(110)-oriented NdGaO3 surface [#26] by ML-r2SCAN => surface energy 1.39 J/m²
(041)-oriented VNi5Pt6 surface [#65] by ML-r2SCAN => surface energy 2.21 J/m²
(0001)-oriented Ba2PtZn surface [#194] by ML-r2SCAN => surface energy 0.24 J/m²
Ba3Mg2As4 [C2/m], (11-1) surface by ML-r2SCAN+rVV10 => surface energy 0.71 J/m²
(110)-oriented La2RuSi2 surface [#127] by ML-r2SCAN => surface energy 1.11 J/m²
(211)-oriented cubic LaMn7O12 surface by ML-r2SCAN => surface energy 1.28 J/m²
(010)-oriented Ba3InN surface [#2] by ML-r2SCAN => surface energy 0.36 J/m²
(211)-oriented RbMgSb surface [#129] by ML-r2SCAN => surface energy 0.37 J/m²
(001)-oriented Rb2K4C surface [#139] by ML-PBEsol => surface energy 0.04 J/m²
(111)-oriented B3Cd surface [#139] by ML-r2SCAN => surface energy 1.05 J/m²
Tb2Mn2GeC [P4/nmm], (001) surface by ML-r2SCAN => surface energy 1.18 J/m²
(110)-oriented TiPbO4 surface [#7] by ML-r2SCAN => surface energy 0.96 J/m²